Crystal  Symmetry  Method  Remark  Result
a-As₁₃Se₄₉Te₃₈  -  ML-r2SCAN+rVV10  a learned potential made the glass  material density 4.99 g/cm3
(1 1 0)-oriented Bi₃In₁₂Ti surface  Im3̄m  ML-r²SCAN  -  work function Φ 3.98 eV
β-WP₂(111)/palmierite-type Ba₃V₂O₈(0001)  -  ML-r2SCAN+rVV10 with HSE06 band edges  this method failed a lab check  electron injection barrier 2.19 eV
orthorhombic PdSi(101)/4H-CdBr₂(0001) [4H polytype]  -  ML-r2SCAN+rVV10 with HSE06 band edges  this method failed a lab check  electron injection barrier 0.39 eV